These calculated values have been blurred a little, so none is exact

| formula | space group | system | functional | remark | result |
|---|---|---|---|---|---|
| monoclinic hafnium oxide | P2$_1$/c, No. 14 | pair made of a Mg-on-Hf substitution and a F interstitial defect (Mg$_\text{Hf}$–F$_\text{i}$) | approximate HSE06 hybrid DFT | Mg_Hf–F_i can rearrange into a lower defect; F_i can rearrange into a lower defect | binding energy (positive if they attract) (Mg_Hf(-2) + F_i(-1) → Mg_Hf–F_i(-3)) -0.22 eV |
| MgO | Fm-3m | B on Mg's site next to interstitial H | approximate HSE06 hybrid DFT | - | binding energy (positive if they attract) (B_Mg(+1) + H_i(+1) → B_Mg–H_i(+2)) 1.09 eV |
| bixbyite yttrium oxide | Ia-3, No. 206 | Na diffusing interstitially, q = +1 | approximate HSE06 hybrid DFT | - | migration barrier (in all three dimensions) 1.48 eV |
| α-tin monoxide | P4/nmm, No. 129 | pair made of an In-on-Sn substitution and an Y-on-Sn substitution (In$_\text{Sn}$–Y$_\text{Sn}$) | approximate HSE06 hybrid DFT | - | binding energy (positive if they attract) (Fermi level at mid-gap) 0.54 eV |
| wurtzite aluminum nitride | P6$_3$mc, No. 186 | pair made of a Ge-on-Al substitution and an Al monovacancy (Ge$_\text{Al}$–V$_\text{Al}$) | approximate HSE06 hybrid DFT | - | transition level above valence band (+2/+1) 0.1 eV |
| zinc blende SiGe | F-43m, No. 216 | pair made of an As-on-Si substitution and a Si monovacancy (As$_\text{Si}$–V$_\text{Si}$), ordered alloy phase | approximate HSE06 hybrid DFT | As_Si–v_Si(+1) can rearrange into a lower defect; As_Si–v_Si(0) can rearrange into a lower defect | transition level above valence band (+1/0) 0.01 eV |
| beta-silicon nitride | - | Si monovacancy (V$_\text{Si}$) | approximate HSE06 hybrid DFT | v_Si can rearrange into a lower defect | transition level above valence band (-2/-3) 2.57 eV |
| bulk 2H-molybdenum disulfide | P6$_3$/mmc, No. 194 | Ti diffusing interstitially, q = +2, unpaired electrons: 2 | approximate r2SCAN meta-GGA | r2SCAN's barrier changed by -0.16 eV from the smaller supercell to the larger, so it may not be converged in the cell's size | migration barrier (within the (0 0 1) plane) 1.17 eV |